| Compound | Symmetry | Case | Method | Remark | Result |
|---|---|---|---|---|---|
| a-Se₅₈As₁₇Ge₁₃Sn₁₂ | - | - | ML-r²SCAN+rVV10 | a learned potential made the glass | modulus of elasticity 18.6 GPa |
| monoclinic Cu₂MgSiTe₂Se₂ | C2 | hydrogen interstitial | an ML model of the study of a defect (r²SCAN+rVV10, against HSE06's band edges) | further charges may be stable | energy of formation of the defect with the Fermi energy at the gap centre, in the growth limit that favours it 1.47 eV |
| cubic LiCuRhAl | F-43m | (110) facet | ML-DFT (r2SCAN) | - | work function φ 4.18 eV |
| CoIr3Pd2Rh | C2/m | - | ML-hybrid DFT (HSE06) | - | predicted bandgap 0.00 eV |
| trigonal Sc₃SBr₇ | P3m1 | sulfur diffusion via vacancies, ion charge: 1, path: the easiest | ML-r²SCAN+rVV10 on a learned potential's paths | - | migration energy 1.49 eV |
| monoclinic Sr₃Ca₃B₄N₈ | C2 | vacancy on the nitrogen sublattice, in the growth that favours it most | ML-r²SCAN with HSE06 band edges | further charges may be stable | formation energy ΔE_f with the Fermi level at the center of the bandgap 0.11 eV |
| Cu2CdBaTeS3 | Cm | - | ML-DFT (r2SCAN) | - | predicted bandgap 0.00 eV |
| cubic yttrium phosphide (YP) | Fm-3m | - | ML-DFT (r2SCAN) | - | ħω_p 1.71 eV |